Compound  Functional  Shortest nearest-neighbor distance across the interface [angstrom]
tetragonal Mo2N(001)/monoclinic SrNb2O6(010) interface  ML-r²SCAN+rVV10  2.03